Values estimated by a neural network for known or invented materials

Compound; Theory; Predicted band gap of In₀.₃₇₅Al₀.₆₂₅Sb [eV]
InₓAl₁₋ₓSb (x = 0.375)/CdₓMg₁₋ₓTe (x = 0.125) grown on HgTe(001); ML-HSE06 with spin–orbit coupling; 0.9